Estimates, from a fitted model

Each compound, then its ML-estimated electrical resistivity [μΩ cm]
Eu$_{4}$In$_{2}$N 188
Al$_{3}$Ni$_{5}$ 30.7
CoNi$_{0.98}$Zn$_{0.02}$In 38.9
Ni$_{4}$O 30.5
Nd$_{4}$Y$_{3}$Zn$_{2}$In$_{2}$Au$_{4}$ 90
NdNiAsO (P4/nmm, tetragonal) 1339
Tm$_{12}$Mn$_{2}$Te$_{5}$ 200
CeSi$_{6}$ 78
YTaHfZrIrC$_{5}$ 134
FeSnAu 73
rutile NiO$_{2}$ 70
Tm$_{5}$(SnSb)$_{2}$ 93
Si$_{3}$W$_{2}$ 25.8
Pd$_{2}$Pt$_{5}$ 12.8
EuOSb 294
Yb3Ti2Nb22 67